Estimated by a model fitted to DFT

FeCo(110) on a GaGeTe(0001) substrate by ML-predicted r²SCAN+rVV10 (remark: this method failed a lab check: work of separation) => work of separation 0.92 J/m²
P63mc BeO(11-20) on P63mc CdS(10-10) by ML-predicted r²SCAN+rVV10 => work of separation 0.31 J/m²
Fm-3m Rb2TeCl6(100) on Fm-3m Li3Sb(100) by ML-predicted r²SCAN+rVV10 => work of separation 0.84 J/m²
WN(10-10) on a MgSiAs2(100) substrate by ML-predicted r²SCAN+rVV10 (remark: this method failed a lab check: work of separation) => work of separation 1.02 J/m²
SbI3(0001) on a SrMg2Bi2(0001) substrate by ML-predicted r²SCAN+rVV10 => work of separation 0.31 J/m²
TaNi2(110) on a body-centered cubic W(110) substrate by ML-predicted r²SCAN+rVV10 => work of separation 5.36 J/m²
MgAl2Se4(0001) on a RbCl(100) substrate by ML-predicted r²SCAN+rVV10 => work of separation 0.19 J/m²
VNi3(101) on an YNbO4(010) substrate by ML-predicted r²SCAN+rVV10 (remark: this method failed a lab check: work of separation) => work of separation 1.81 J/m²
Cmcm CaPtO3(010) on Fm-3m ZrO2(111) by ML-predicted r²SCAN+rVV10 => work of separation 1.35 J/m²
cubic TaN(100) on a Fe(100) substrate by ML-predicted r²SCAN+rVV10 => work of separation 2.88 J/m²
Ti2AlC(0001) on a V(111) substrate by ML-predicted r²SCAN+rVV10 => work of separation 4.04 J/m²
Im-3m Li(110) on P63/mmc Cr2AlC(0001) by ML-predicted r²SCAN+rVV10 => work of separation 2.2 J/m²
I41/amd YSi2(001) on I4/mmm Sr2ZnN2(001) by ML-predicted r²SCAN+rVV10 (remark: this method failed a lab check: work of separation) => work of separation 1.83 J/m²
Pm-3m ScPt(111) on F-43m InP(110) by ML-predicted r²SCAN+rVV10 (remark: this method failed a lab check: work of separation) => work of separation 1.93 J/m²
RbSmS2(10-14) on a Mg3Sb2(0001) substrate by ML-predicted r²SCAN+rVV10 => work of separation 0.85 J/m²
Mo(110)/Ni2Si(101) (Co2Si type) by ML-predicted r²SCAN+rVV10 (remark: this method has passed no lab check, and failed one on pairs that react) => work of separation 4.64 J/m²
Cmcm LaRh(010) on Pm-3m BaZrO3(110) by ML-predicted r²SCAN+rVV10 (remark: this method failed a lab check: work of separation) => work of separation 0.98 J/m²
Fm-3m Ag(100) on I-4 Cu2ZnSnSe4(100) by ML-predicted r²SCAN+rVV10 (remark: this method failed a lab check: work of separation) => work of separation 1.27 J/m²
MoSe2(0001) on a K2MgH4(001) substrate by ML-predicted r²SCAN+rVV10 => work of separation 0.29 J/m²
tetragonal MoO2(100) on a Pb2O3(10-2) substrate by ML-predicted r²SCAN+rVV10 (remark: this method failed a lab check: work of separation) => work of separation 0.37 J/m²
Zr(0001)/HfN(001) (rock salt type) by ML-predicted r²SCAN+rVV10 (remark: this method has passed no lab check, and failed one on pairs that react) => work of separation 3.38 J/m²
F-43m InSb(110) on Pm-3m PbTiO3(100) by ML-predicted r²SCAN+rVV10 => work of separation 0.45 J/m²
Nb(100) on a TiRu(110) substrate by ML-predicted r²SCAN+rVV10 => work of separation 4.1 J/m²
ZrMo2(111) on a MgAg(100) substrate by ML-predicted r²SCAN+rVV10 => work of separation 3.1 J/m²
Pm-3m YMg(100) on Pm-3m ErMg(100) by ML-predicted r²SCAN+rVV10 => work of separation 2.55 J/m²
Si2N2O(100) on a MgI2(0001) substrate by ML-predicted r²SCAN+rVV10 => work of separation 0.22 J/m²
La(111)/YF3(111) (β-YF3 type) by ML-predicted r²SCAN+rVV10 (remark: this method failed a lab check: a work of adhesion's change between two substrates) => work of separation 1.01 J/m²
ThSe(100) on an Ag3PO4(100) substrate by ML-predicted r²SCAN+rVV10 (remark: this method failed a lab check: work of separation) => work of separation 2.55 J/m²
Pd7Se4(110) on a Hf(0001) substrate by ML-predicted r²SCAN+rVV10 => work of separation 4.2 J/m²
R-3c FeBO3(10-11) on I4mm Pb2ZrTiO6(100) [perovskite (110)] by ML-predicted r²SCAN+rVV10 => work of separation 1.39 J/m²
MgF2(110) on an Au2O3(100) substrate by ML-predicted r²SCAN+rVV10 => work of separation 0.65 J/m²
Ac(111) on a Co2MnAl(111) substrate by ML-predicted r²SCAN+rVV10 => work of separation 3.39 J/m²